Estimated by a model fitted to DFT

Na(110)/Zr$_{2}$InN(0001) junction by ML-predicted r²SCAN+rVV10 -> work of separation per unit area 1.24 J/m²
Co$_{2}$MnGe(100)/TiW(100) [bcc (100)] junction by ML-predicted r²SCAN+rVV10 -> work of separation per unit area 5.13 J/m²
VB(010)/V$_{3}$Ge(100) junction by ML-predicted r²SCAN+rVV10 -> work of separation per unit area 5.13 J/m²
Mo(110) on top of CaSnO$_{3}$(001) (orthorhombic perovskite type) by ML-predicted r²SCAN+rVV10 (remark: this method failed a lab check: a work of adhesion's change between two substrates) -> interface separation energy 3.47 J/m²
Cmcm HfGe2(010) on Pmmn TaNi3(001) by ML-predicted r²SCAN+rVV10 -> work of separation per unit area 3.78 J/m²
NdZn(100)/tetragonal MoO$_{2}$(100) junction by ML-predicted r²SCAN+rVV10 -> work of separation per unit area 2.89 J/m²
SrHg(100)/Na$_{2}$S(111) junction by ML-predicted r²SCAN+rVV10 (remark: this method failed a lab check: work of separation) -> work of separation per unit area 0.48 J/m²
CuTe(001)/Cu$_{6}$Sn$_{5}$(110) junction by ML-predicted r²SCAN+rVV10 -> work of separation per unit area 0.64 J/m²
TiO$_{2}$(101) (P4$_{2}$/mnm)/ScBO$_{3}$(10$\bar{1}$1) junction by ML-predicted r²SCAN+rVV10 -> work of separation per unit area 1.04 J/m²
NbC(100)/NdCd(100) junction by ML-predicted r²SCAN+rVV10 -> work of separation per unit area 2.19 J/m²
Mg(10$\bar{1}$0)/ZrMo$_{2}$(110) junction by ML-predicted r²SCAN+rVV10 -> work of separation per unit area 2.6 J/m²
LuPd(100)/hexagonal GaN(11$\bar{2}$0) junction by ML-predicted r²SCAN+rVV10 (remark: this method failed a lab check: work of separation) -> work of separation per unit area 2.84 J/m²
CoCr$_{2}$O$_{4}$(100)/ZnIn$_{2}$Se$_{4}$(001) junction by ML-predicted r²SCAN+rVV10 -> work of separation per unit area 1.32 J/m²
P3121 GeO2(10-10) on Pnma LaRhO3(110) by ML-predicted r²SCAN+rVV10 -> work of separation per unit area 2.25 J/m²
Co$_{2}$FeSi(110)/NaCl(110) junction by ML-predicted r²SCAN+rVV10 (remark: this method failed a lab check: work of separation) -> work of separation per unit area 0.8 J/m²
hexagonal La(0001)/RbTbSe$_{2}$(0001) junction by ML-predicted r²SCAN+rVV10 (remark: this method failed a lab check: work of separation) -> work of separation per unit area 0.35 J/m²